ML estimates (not first-principles results)

We ran ML-r2SCAN with HSE06 band edges on AlGaN2 (10-10) covered by ScIn3 (remark: this method failed a lab check) and found that its ΦBn is 1.44 eV.